Estimates, from a fitted model

For each compound: ML-estimated Debye temperature [K]; ML-estimated bulk modulus [GPa]; ML-estimated highest phonon frequency ω_max [cm⁻¹]; ML-estimated Young's modulus [GPa]
S5Si1.3P1.7 is 217, 13.8, 664, 22.5
Al9 Sb2 Sr1 is 310, 60, 349, 70
Au1 Pd1 Ta1 V1 is 257, 203, 246, 196
TaAs1.23Te2.95S0.05 [P21/m] is 186, 44.0, 246, 64
Fe3 K2 P3 is 322, 44.4, 427, 74
Cu1.9Ni0.1O is 194, 115, 624, 29.8
MnSbCo2 is 356, 162, 245, 182
Co2 In1 La2 is 212, 59, 224, 67
Ge13 Rh4 Tb3 is 304, 115, 273, 128
niobium diphosphide is 601, 181, 453, 280
B3Au is 411, 159, 1202, 208
Sr2MgGa2 is 236, 33.0, 222, 46.9
RbAuSe3 is 135, 17.4, 243, 23.4
Bi2 Pr2 Pt1 Tb1 Tl1 is 175, 68, 170, 78
F1 Rh1 Ta2 is 252, 203, 339, 192
Co1 Ge2 Nd1 is 324, 107, 273, 127